Properties predicted by machine learning (not simulated directly):

Calculations on a film of Ti<sub>2</sub>Pd<sub>3</sub> on AlGaN<sub>2</sub>(0001) with ML-r2SCAN yield an interface energy of 0.6 J/m².

With ML-r2SCAN+rVV10 with HSE06 band edges, we obtain for the rhombohedral Sb<sub>2</sub>TeSe<sub>2</sub>(0001)/tetragonal MgF<sub>2</sub>(100) heterojunction a valence offset (film less substrate) of 6.4 eV.